Surrogate-model predictions

{"formula": "I41/amd ZrSiO4(100) on Cmcm YBO3(100)", "xc": "ML-estimated r2SCAN+rVV10", "work of separation per unit area [J m-2]": 0.97}
{"formula": "P3121 GeO2(10-10) on Cmc21 BaMgF4(010)", "xc": "ML-estimated r2SCAN+rVV10", "work of separation per unit area [J m-2]": 0.83}
{"formula": "Pnma Fe3C(010) on Pm-3m PrHg(111)", "xc": "ML-estimated r2SCAN+rVV10", "work of separation per unit area [J m-2]": 2.57}
{"formula": "Ta₄AlC₃ (0001)/InP (111)B junction", "xc": "ML-estimated r2SCAN+rVV10", "remark": "this method failed a lab check: work of separation", "work of separation per unit area [J m-2]": 3.48}